# ML estimates for real and hypothetical materials (not first-principles results)

1. amorphous SiO2/HfO2 with an oxide layer of 50% Sn and 50% Zr: ML-DFT (r2SCAN) (remark: a learned potential made the glass; this method failed a lab check; the HfO2 is largely crystalline) gate threshold voltage shift -0.10 V
2. amorphous SiO2/HfO2 gate stack with 3.6×10¹⁴ cations/cm² in its 50% Ac–50% Tl oxide dipole layer: ML-DFT (r2SCAN) (remark: a learned potential made the glass; this method failed a lab check; the HfO2 is largely crystalline) gate threshold voltage shift -0.91 V
3. amorphous SiO2/HfO2 with an oxide layer of 75% Nd and 25% Lu: ML-DFT (r2SCAN) (remark: a learned potential made the glass; this method failed a lab check; the HfO2 is largely crystalline) gate threshold voltage shift -0.50 V
4. amorphous SiO2/HfO2 interface modified by an oxide layer of 75 at.% Mg and 25 at.% Rb on a cation basis: ML-DFT (r2SCAN) (remark: a learned potential made the glass; this method failed a lab check; the HfO2 is largely crystalline) gate threshold voltage shift -0.86 V
5. amorphous SiO2/HfO2 with an oxide layer of 75% Tb and 25% Nb: ML-DFT (r2SCAN) (remark: a learned potential made the glass; this method failed a lab check; the HfO2 is largely crystalline) gate threshold voltage shift -0.29 V
6. amorphous SiO2/HfO2 interface modified by an oxide layer of 75 at.% Ge and 25 at.% Dy on a cation basis: ML-DFT (r2SCAN) (remark: a learned potential made the glass; this method failed a lab check; the HfO2 is largely crystalline) gate threshold voltage shift -0.13 V
7. amorphous SiO2/HfO2 interface modified by an oxide layer of 50 at.% In and 50 at.% Nb on a cation basis: ML-DFT (r2SCAN) (remark: a learned potential made the glass; this method failed a lab check; the HfO2 is largely crystalline) gate threshold voltage shift -0.14 V
8. PmO_x-inserted amorphous SiO2/HfO2: ML-DFT (r2SCAN) (remark: a learned potential made the glass; this method failed a lab check; the HfO2 is largely crystalline) gate threshold voltage shift -0.55 V
9. amorphous SiO2/HfO2 interface modified by an oxide layer of 75 at.% V and 25 at.% Gd on a cation basis: ML-DFT (r2SCAN) (remark: a learned potential made the glass; this method failed a lab check; the HfO2 is largely crystalline) gate threshold voltage shift -0.24 V
10. amorphous SiO2/HfO2 interface modified by an oxide layer of 50 at.% Cs and 50 at.% In on a cation basis: ML-DFT (r2SCAN) (remark: a learned potential made the glass; this method failed a lab check; the HfO2 is largely crystalline) gate threshold voltage shift -1.26 V
11. amorphous SiO2/HfO2 interface modified by an oxide layer of 75 at.% Tl and 25 at.% U on a cation basis: ML-DFT (r2SCAN) (remark: a learned potential made the glass; this method failed a lab check; the HfO2 is largely crystalline) gate threshold voltage shift -0.83 V
12. amorphous SiO2/HfO2 interface modified by an oxide layer of 50 at.% Ba and 50 at.% Bi on a cation basis: ML-DFT (r2SCAN) (remark: a learned potential made the glass; this method failed a lab check; the HfO2 is largely crystalline) gate threshold voltage shift -1.16 V